Estimates for ideal, clean interfaces

Crystal & Method & Remark & Work of separation [J m-2] \\
\hline
film of TiSi2(010) (Fddd) on orthorhombic Cu2GeTe3(101) & surrogate r2SCAN+rVV10 & - & 1.44 \\
Pm-3n Nb3Au(100) on I4/mcm Fe2B(001) & surrogate r2SCAN+rVV10 & - & 4.62 \\
film of rhombohedral PtCoO2(0001) on W(111) (Im-3m) & surrogate r2SCAN+rVV10 & - & 6.55 \\
Fm-3m NbC(100) on Pnma Ni2Ge(001) & surrogate r2SCAN+rVV10 & - & 2.76 \\
Pnnm Pd2B(010) on P63/mmc Nb2GaC(0001) & surrogate r2SCAN+rVV10 & - & 4.38 \\
film of tetragonal K2MgH4(001) on orthorhombic RuAl2(001) & surrogate r2SCAN+rVV10 & - & 0.57 \\
P6/mmm TiB2(10-12) on I4/mmm Sr4P2O(001) & surrogate r2SCAN+rVV10 & this method failed a lab check: work of separation & 1.59 \\
film of tetragonal MgF2(100) on trigonal BaMg2As2(10-11) & surrogate r2SCAN+rVV10 & - & 0.47 \\